Estimates for ideal, clean interfaces

We ran ML-estimated r2SCAN+rVV10 on P6₃/mmc vanadium aluminum carbide (0001) deposited on P6₂22 niobium digermanide (101̄0) and found that its W_sep is 3.91 J m-2.

When Fm-3m YB12(111) on P63/mmc BN(0001) is calculated with ML-estimated r2SCAN+rVV10 (remark: this method failed a lab check: work of separation), the W_sep is 0.34 J m-2.

When Immm V₃B₄(110) deposited on Pm3̄m Pd₃Sn(100) is calculated with ML-estimated r2SCAN+rVV10, the W_sep is 3.78 J m-2.

When I4/mcm Zr₂Ni(101) deposited on Pm3̄m TbHg(100) is calculated with ML-estimated r2SCAN+rVV10, the W_sep is 2.98 J m-2.